Estimates for ideal, clean interfaces

Calculations on the Tl(0001)/LiGaO2(100) interface with surrogate r²SCAN+rVV10 (remark: this method failed a lab check: a work of adhesion's change between two substrates) yield an interfacial work of separation of 0.95 J m-2.
With surrogate r²SCAN+rVV10, we obtain for hexagonal Nb2AlC(0001) on a tetragonal ZnGeAs2(110) substrate (remark: this method failed a lab check: work of separation) an interfacial work of separation of 3.23 J m-2.